Rough figures, taken from calculations and perturbed at random

compound; space group; system; method; remark; result
monoclinic HfO2; -; nearest-neighbour configuration of In substituting for Hf and a vacant O site; approximate HSE06; -; energy gain upon In_Hf(-1) + v_O(-2) → In_Hf–v_O(-3) 1.54 eV
4H-SiC; -; Sc on the Si site beside Mg replacing a Si atom; approximate HSE06; -; fixed-charge binding energy (q = -2) -0.31 eV
alpha-quartz SiO2; -; C on the O site paired with a Cu_i interstitial; approximate HSE06; "the host may rearrange around C_O–Cu_i(-3); C_O–Cu_i(-3) may not be converged; the host may rearrange around Cu_i(-1)"; complex binding energy for total charge -3 0.46 eV
wurtzite GaN; -; complex of iron replacing a gallium atom and interstitial gallium; approximate HSE06; Fe_Ga–Ga_i(+2) has rearranged away from the named sites; complex binding energy, Fe_Ga(0) + Ga_i(+2) → Fe_Ga–Ga_i(+2) 2.85 eV
rock-salt MgO; -; complex of a Mg vacancy and an extra, interstitial H atom; approximate HSE06; -; pair binding energy at total charge -3 -0.37 eV
litharge-type SnO; -; substitutional In on the Sn site with one In atom in place of a host Sn atom as its nearest neighbour; approximate HSE06; -; binding energy when E_F lies at the valence band's top 0.84 eV
bulk 2H-MoS2; -; one Re atom in place of a host Mo atom adjacent to Cl at a site normally held by S; approximate HSE06; the donor level of Re_Mo is probably too deep; binding energy in the neutral charge state 0.39 eV
α-Al2O3; -; Zr at a site normally held by Al as a nearest neighbour of N at a site normally held by O; approximate HSE06; -; binding energy (positive if they attract) (N_O(-1) + Zr_Al(0) → N_O–Zr_Al(-1)) 0.15 eV
w-AlN; -; complex of Mg on the Al site and a vacancy on the N site; approximate HSE06; -; fixed-charge binding energy for Mg_Al(-1) + v_N(0) → Mg_Al–v_N(-1) 0.62 eV
diamond cubic Si; Fd-3m; Pt on Si's site next to Sb on Si's site; approximate HSE06; -; complex binding energy, Pt_Si(-1) + Sb_Si(+1) → Pt_Si–Sb_Si(0) 0.76 eV
anatase TiO2; I41/amd; N substituting for O next to N in place of one O atom; approximate HSE06; a level of N_O–N_O may be missing; energy gain upon N_O(-1) + N_O(+5) → N_O–N_O(+4) 4.29 eV
InGaZnO4; P2/m; Sn_In substitutional defect directly beside a single Hf atom replacing In, an ordered alloy; approximate HSE06; -; binding energy (positive if they attract) (between neutral defects) -0.01 eV
wurtzite ZnO; P63mc; substitutional N on the O sublattice paired with N replacing an O atom; approximate HSE06; "the host may rearrange around N_O–N_O(+3); the host may rearrange around N_O(+3)"; binding energy (positive if they attract) (Fermi level at the valence band's top) 2.57 eV
In0.5Ga0.5As, with In and Ga in alternate (001) planes (the real alloy is mostly random); -; Te in place of one As atom paired with substitutional Te on the As sublattice; approximate HSE06; -; binding energy, neutral complex from neutral partners -0.53 eV
β-Si3N4; -; nearest-neighbour pair of an extra O atom between lattice sites and a single P atom replacing Si; approximate HSE06; "the host may rearrange around P_Si–O_i(-3); the host may rearrange around O_i(-2)"; pair binding energy (P_Si(-1) + O_i(-2) → P_Si–O_i(-3)) 0.15 eV
monoclinic ZrO2; -; nearest-neighbour configuration of the V_O defect and Ti on the Zr sublattice; approximate HSE06; -; binding energy for E_F pinned at the conduction band's bottom -0.16 eV